Ga0.8125Al0.1875N/Ga0.875In0.125N heterojunction on a (0001) AlN substrate
functional: ML-HSE06 with spin–orbit coupling
remark: this method failed a lab check
valence band offset ΔE_v (positive if lower in the second layer): -0.40 eV

Ru2In3 (0001) surface in P-3m1, No. 164
functional: ML-r2SCAN
work function: 4.33 eV